compound, symmetry, functional, electronic permittivity by r2SCAN
LiNdSn2O6, Pmc2_1, ML-DFT (r2SCAN), 4.02